Values estimated by a neural network for known or invented materials (not calculations):

[ML-r2SCAN+rVV10] Cd2Tl5 (I4/mmm, #139), Cd and Tl on each other's sites, charge: 0: energy to exchange two nearby atoms = 0.27 eV
[ML-r2SCAN+rVV10] a-B0.94N0.06 (density 2.897 g/cm³) (remark: a learned potential made the glass): formation energy = 0.17 eV/atom